Estimated by a model fitted to DFT

Formula & Method & Remark & Result \\
\hline
F-43m SiC(111)A on R3m MoS2(0001) & ML-estimated r2SCAN+rVV10 & - & work of separation per unit area 1 J/m² \\
scheelite-type CaWO$_{4}$(001) covered by tetragonal Cr$_{5}$B$_{3}$(001) & ML-estimated r2SCAN+rVV10 & this method failed a lab check: work of separation & work of separation per unit area 2.4 J/m² \\
cubic ScPtSb(110) covered by orthorhombic BaAg$_{2}$(112) & ML-estimated r2SCAN+rVV10 & this method failed a lab check: work of separation & work of separation per unit area 1.5 J/m² \\
orthorhombic CaZrO$_{3}$(001) covered by hexagonal PdTe(10$\bar{1}$0) & ML-estimated r2SCAN+rVV10 & this method failed a lab check: work of separation & work of separation per unit area 0.6 J/m² \\
P41212 Ti5Si4(001) on P212121 Ag2SiO3(001) & ML-estimated r2SCAN+rVV10 & this method failed a lab check: work of separation & work of separation per unit area 3 J/m² \\
cubic BAs(111)A covered by CdI2-type PdTe$_{2}$(0001) & ML-estimated r2SCAN+rVV10 & this method failed a lab check: work of separation & work of separation per unit area 0.5 J/m² \\
P4/nmm TaMoN(001) on P63/mmc Tl(0001) & ML-estimated r2SCAN+rVV10 & - & work of separation per unit area 1.1 J/m² \\
cubic YH$_{2}$(110) covered by body-centered cubic Mo(110) & ML-estimated r2SCAN+rVV10 & - & work of separation per unit area 2.3 J/m² \\
WC-type ZrTe(11$\bar{2}$0) covered by trigonal Sb$_{2}$Te(0001) & ML-estimated r2SCAN+rVV10 & - & work of separation per unit area 0.9 J/m² \\
TaN(10$\bar{1}$0) [P$\bar{6}$2m] covered by orthorhombic TiGe$_{2}$(010) & ML-estimated r2SCAN+rVV10 & - & work of separation per unit area 3.1 J/m² \\
monoclinic ZnSiO$_{3}$(100) covered by α-B$_{6}$O(10$\bar{1}$1) & ML-estimated r2SCAN+rVV10 & - & work of separation per unit area 2.6 J/m² \\
monoclinic Ta$_{2}$Se$_{3}$(10$\bar{1}$) covered by face-centered cubic Au(100) & ML-estimated r2SCAN+rVV10 & - & work of separation per unit area 0.9 J/m² \\
Cmcm TaB(111) on I4/mcm Ta2Ni(110) & ML-estimated r2SCAN+rVV10 & - & work of separation per unit area 5.5 J/m² \\
B-ended MgB$_{2}$(10$\bar{1}$4) (aluminium diboride structure) with a Rh(111) overlayer & ML-estimated r2SCAN+rVV10 & this method has passed no lab check, and failed one on pairs that react & interface separation energy 4 J/m² \\
cubic FeCo(110) covered by tetragonal ZrAl$_{3}$(001) & ML-estimated r2SCAN+rVV10 & - & work of separation per unit area 3.9 J/m² \\
R-3 BiI3(0001) on P-3m1 SrMg2Bi2(0001) & ML-estimated r2SCAN+rVV10 & - & work of separation per unit area 0.2 J/m² \\
orthorhombic ZrGe$_{2}$(001) covered by tetragonal Ti$_{5}$Te$_{4}$(110) & ML-estimated r2SCAN+rVV10 & - & work of separation per unit area 1.1 J/m² \\
orthorhombic ZrSi(111) covered by Fe2P-type Pd$_{2}$Si(10$\bar{1}$0) & ML-estimated r2SCAN+rVV10 & - & work of separation per unit area 3 J/m² \\
tetragonal PtS(112) covered by cubic LaRu$_{2}$(111) & ML-estimated r2SCAN+rVV10 & this method failed a lab check: work of separation & work of separation per unit area 3 J/m² \\
cubic InSb(110) covered by body-centered cubic V(100) & ML-estimated r2SCAN+rVV10 & this method failed a lab check: work of separation & work of separation per unit area 2.3 J/m² \\
cubic perovskite RbGeI$_{3}$(100) covered by cubic TmAu(100) & ML-estimated r2SCAN+rVV10 & this method failed a lab check: work of separation & work of separation per unit area 1.8 J/m² \\
Pm-3m NdCd(111) on Fm-3m Al(111) & ML-estimated r2SCAN+rVV10 & - & work of separation per unit area 2.1 J/m² \\
monoclinic TaSb$_{2}$(001) covered by face-centered cubic Rh(110) & ML-estimated r2SCAN+rVV10 & - & work of separation per unit area 4.9 J/m² \\
pyrochlore Gd$_{2}$Ti$_{2}$O$_{7}$(110) covered by orthorhombic Pb$_{3}$O$_{4}$(100) & ML-estimated r2SCAN+rVV10 & - & work of separation per unit area 1 J/m² \\